Learned estimates of DFT results for materials that may not exist

crystal & symmetry & method & electronic dielectric constant \\
\hline
Cs2Sr6Ni5Rh3O22 & P-1 & ML-DFT-HSE06 & 6.6 \\
ZnGa$_2$P$_2$S & Cmc2$_1$ & ML-DFT-r2SCAN & 7.9 \\
Ti$_4$Cr$_4$CuRh$_3$O$_{16}$ & P$\bar{1}$ & ML-r2SCAN+U and HSE06 & 6.9 \\
Zn2Be2Se3S & C2 & ML-DFT-r2SCAN & 5.8 \\
NaMnClO$_6$ & P6$_3$22 & ML-DFT-HSE06 & 3.5 \\
LaMnSbO$_6$ & P312 & ML-DFT-HSE06 & 4.3 \\
Ba$_2$AlNbO$_6$ (barium aluminum niobate) & R$\bar{3}$m & ML-DFT-HSE06 & 4.1 \\
Ca$_3$TiO$_5$ & P6$_3$mc & ML-DFT-r2SCAN & 3.5 \\
NiPdF6 & R-3 & ML-r2SCAN+U and HSE06 & 3.3 \\
NaMn$_2$VF$_8$ & Cmmm & ML-DFT-HSE06 & 2.2 \\
RbC$_4$N$_5$ & P2$_1$/c & ML-DFT-r2SCAN & 2.4 \\
Sr$_3$CaO$_4$ & P2$_1$/m & ML-HSE06, on the structure from r2SCAN & 3.4 \\